# Properties predicted by machine learning for possibly hypothetical materials (not simulated directly)

We ran ML-r2SCAN and r2SCAN+rVV10 on thallium scandium telluride (TlScTe2) [R-3m, No. 166] and found that its εs is 25.0.
We ran ML-r2SCAN and r2SCAN+rVV10 on Mg2SiS4 [Pnma, No. 62] and found that its εs is 8.6.
When lanthanum rubidium zirconium sulfide (La3RbZrS7) [P6_3, No. 173] is calculated with ML-r2SCAN, the εs is 17.8.
When HgAsP [Pna2_1, No. 33] is calculated with ML-r2SCAN and r2SCAN+rVV10, the εs is 16.3.